Formula & Symmetry & Case & Functional & Remark & Result \\
\hline
amorphous Ge45Ti19Te36 & - & - & ML-r2SCAN with HSE06's shift & a learned potential made the glass; this method failed a lab check & predicted Tauc band gap 0.89 eV \\
amorphous Lu0.7Al0.3O0.91N0.39 on GaN & - & - & ML-r2SCAN with hybrid band edges & a learned potential made the glass; this method failed a lab check & CBO (Lu0.7Al0.3O0.91N0.39 − GaN) 1.15 eV \\
Np4Pd3Pt(10-10) & P3m1 & - & ML-r2SCAN meta-GGA & - & work function 3.20 eV \\
AsTi & P6_3/mmc & - & ML-r2SCAN meta-GGA & - & bulk resistivity at room temperature 37.3 μΩ-cm \\
TiGe2N4 & P-3m1 & - & ML-HSE06 hybrid DFT & - & predicted band-gap energy 1.99 eV \\
Cu2O4Se(010) & Cc & - & ML-r2SCAN+U & - & surface formation energy 0.57 J/m² \\
PbWO4 (101) covered by TiAl (101) & - & - & ML-r2SCAN+rVV10 with HSE06 band edges & - & n-type SBH 1.24 eV \\
CdSe (0001)–PdTe interface & - & - & ML-r2SCAN meta-GGA & - & interface energy 0.51 J/m² \\
monolayer antimonene on Ru(10-10) & - & - & ML-r2SCAN+rVV10 & - & ideal work of separation (unrelaxed) 3.65 J/m² \\
LaCu13 & Fm-3c & (100) surface & ML-r2SCAN meta-GGA & - & surface formation energy 1.52 J/m² \\
Fm-3m CaF2(111) on Pm-3m BaSnO3(110) & - & - & ML-r2SCAN+rVV10 with HSE06 band edges & - & VBO (CaF2 − BaSnO3) -2.52 eV \\
CaFrI3 & Pnma & - & ML-r2SCAN+rVV10 & - & predicted band-gap energy 4.33 eV \\